Machine-learning estimates, not calculations

Compound, System, Method, "Pairing energy (neutral pair from neutral constituents, energy cost of separating the pair) [eV]"
4H-silicon carbide, scandium-on-silicon substitution neighboring a zinc-on-silicon substitution, estimated HSE06 hybrid DFT, 0.36